Surrogate-model predictions for known or invented materials:

ML-r²SCAN+rVV10 with HSE06 band edges predicts that I41/amd In2S3(001) on I-42m Cu2HgGeS4(001) has a valence band offset ΔE_v (positive if lower in Cu2HgGeS4) of -1.0 eV. ML-r²SCAN gives InAs (110) covered by Sc2Pt an interfacial energy of -0.6 J/m2. ML-r²SCAN gives melt-quenched amorphous Ta0.94Al0.06O2.44 (remark: a learned potential made the glass) an E_form of -2.8 eV/atom. ML-r²SCAN gives crystalline Hf3Tl on amorphous ZrO2 (remark: a learned potential made the glass; this method failed a lab check) an effective work function of the metal on the dielectric of 3.6 eV. ML-r²SCAN gives a Sc3V electrode on amorphous Al2O3 (remark: a learned potential made the glass; this method failed a lab check) an effective work function of the metal on the dielectric of 3.4 eV. ML-HSE gives N on O's site in La8Re5Te15O52 [P-1] (remark: further charges may be stable) a charge-state transition level (0/−) referenced to the VBM of 0.8 eV. ML-HSE predicts that Sn4Ag3Se8 [P2_1, monoclinic] has a predicted electronic band gap of 0.0 eV. ML-r²SCAN+rVV10 with HSE06 band edges predicts that a KCl (100)/MgSe (100) stack has a valence band offset ΔE_v (positive if lower in MgSe) of -3.1 eV. ML-r²SCAN predicts that NbRh2Sb [Fm-3m, cubic] has a G of 23 GPa. ML-r²SCAN gives TcLi5O6 [C2/m, monoclinic] (temp. 300 K) a κ_lat without phonon-isotope scattering of 4 W/m·K. ML-r²SCAN gives In5NbSc6 [Pmm2, orthorhombic] an unscreened plasma frequency of 2.3 eV. ML-r²SCAN predicts that GaInMg2La [I4mm, tetragonal] has an unscreened plasma frequency of 3.8 eV.